Read every value below as a machine-learned estimate of what the stated method would give, not as a calculation or measurement. Some random noise has been added.

Within ML-estimated DFT-r2SCAN, the segregation energy for the Mg_Si substitutional defect at the buried interface of TaC-covered Si(100) (remark: an idealized interface) comes to -3.0 eV.
At the ML-estimated DFT-HSE06 level, the overall cluster binding energy (all species neutral, positive when more stable than the fully separated parts) for a vacancy whose nearest neighbours include one Be and one Se in Ge is about 3.12 eV.
For Ta₃N₅(110) covered first with a sheet density of 1.3e15 aluminum atoms per cm² and then with Cu(001) (remark: this method failed its lab check), ML-estimated r2SCAN+rVV10 gives the work of separation (relaxed, with the impurity staying on whichever surface gives the lower energy) as 1.5 J/m2.
The entry for the Ta–Hf complex (Ta_Si–Hfᵢ) in beta-Si₃N₄ records the ML-estimated DFT-HSE06 binding energy (neutral pair from neutral constituents, energy released on pairing) as about 0.6 eV.
Applied to tellurium on a lattice site next to the manganese interstitial in diamond cubic silicon, ML-estimated DFT-HSE06 gives the E_bind for neutral pair from neutral constituents (> 0 is attractive) as 0.82 eV.
We consider Pt(001) bonded to SrF₂(111) with 6.1e14 hydrogen atoms per square centimetre in between (remark: not checked against measurements), for which the ML-estimated DFT-r2SCAN relaxed work of separation (impurity left on the energetically preferred surface) is 0.1 J/m2.
ML-estimated DFT-HSE06 | a Zn interstitial defect complexed with a Ta substitutional on Zr in zircon (ZrSiO4) | binding energy of the complex (> 0 is attractive) for neutral defects | about -0.5 eV
Method: ML-estimated DFT-HSE06; property: interstitial-to-cluster binding energy; structure: interstitial iron attached to a vacancy decorated with one Mg on adjacent substitutional sites in diamond-cubic Ge (remark: all defects neutral); value: 2.11 eV.
Estimated interfacial work of separation (both surfaces relaxed, impurity retained by the one that binds it more strongly) for the Ta(110)/Ti-ended Ti₅Si₃(0001) stack with 1.4e15 atoms/cm² of nitrogen between the layers (remark: this method has passed no lab check, and failed one on pairs that react) (ML-estimated r2SCAN+rVV10): 3.49 J/m2.
Evaluating the binding energy (positive if they attract) (between neutral defects) for Cd on Si's site next to Sc on Si's site in α-quartz SiO2 (P3221) with ML-estimated DFT-HSE06 gives 0.2 eV.
Within ML-estimated DFT-HSE06, the binding energy of the complex for neutral pair from neutral constituents (> 0 is attractive) for the cobalt-tungsten pair (Co_Si–W_i) in diamond cubic Si comes to 2.1 eV.
For substitutional O on the Se site adjacent to B in an interstitial position in zinc-blende ZnSe (F-43m), the association energy for neutral defects (positive if bound) at the ML-estimated DFT-HSE06 level of theory is about 3.10 eV.
For one nitrogen atom in place of a host Se atom directly beside an extra tungsten atom on the monolayer in monolayer WSe₂ (remark: all defects neutral), ML-estimated DFT-HSE06 gives the pair binding energy as 1.4 eV.
Estimated pair binding energy (positive = bound) for neutral pair from neutral constituents for an antimony-on-germanium substitution next to a manganese interstitial defect in zinc blende Si0.5Ge0.5 (ordered alloy) (ML-estimated DFT-HSE06): about 0.34 eV.
Going by ML-estimated r2SCAN+rVV10, the relaxed separation work (lower of the values for leaving the impurity on the film or on the substrate) for the W(110)/NaF(001) boundary decorated with oxygen at a dose of 9.6e14 cm^-2 (remark: this method failed a lab check: a work of adhesion's change between two substrates) should be 0.55 J/m2.
Result for LaOBr(001) coated with Cr(110), with chlorine impurities at 9.7e14 cm⁻² at the boundary (remark: this method failed a lab check: a work of adhesion's change between two substrates), ML-estimated r2SCAN+rVV10 level, work of separation after relaxation: 0.45 J/m2.
The segregation energy obtained with ML-estimated DFT-r2SCAN for an extra vanadium atom between lattice sites sitting between the LaGe film and the Si(111) surface (remark: an idealized interface) is -1.0 eV.
When Hf-ended SrHfO₃(101) covered first with 8.3e14 zirconium atoms per square centimetre and then with CuPd(110) (remark: this method failed a lab check: a work of adhesion's change between two substrates) is treated with ML-estimated r2SCAN+rVV10, the relaxed work of separation is about 2.5 J/m2.
